Estimates for ideal, clean interfaces

[estimated r²SCAN+rVV10] Fm-3m Na2Se(111) on F-43m InSb(111)A: work of separation = 0.7 J/m²
[estimated r²SCAN+rVV10] AlN(10-10)/MgV2O6(001) stack: work of separation = 1.7 J/m²
[estimated r²SCAN+rVV10] hexagonal La(0001)/Ta2Ni(110) stack: work of separation = 3.3 J/m²
[estimated r²SCAN+rVV10] MoC(11-20)/SrZrN2(10-14) stack (remark: this method failed a lab check: work of separation): work of separation = 1.6 J/m²
[estimated r²SCAN+rVV10] Fm-3m ZrN(100) on Pnma BiCuS2(001) (remark: this method failed a lab check: work of separation): work of separation = 1.6 J/m²
[estimated r²SCAN+rVV10] ZrRu(110)/RuAl2(001) stack (remark: this method failed a lab check: work of separation): work of separation = 3.8 J/m²
[estimated r²SCAN+rVV10] CoB(110)/NbGa3(001) stack: work of separation = 3.6 J/m²
[estimated r²SCAN+rVV10] Pnma IrGe(001) on Fm-3m Li2Se(111) (remark: this method failed a lab check: work of separation): work of separation = 0.8 J/m²